Likewise, Sr₂GeSe₂O₂ possesses an ML-estimated linear expansion coefficient of 14.0 10⁻⁶/K.